Neural-network predictions for possibly hypothetical materials

formula  symmetry  case  theory  formation energy [eV]
Ba2CuSi2Se7  P-421m  neutral Ba vacancy, Ba-rich  ML-r2SCAN+U  6.92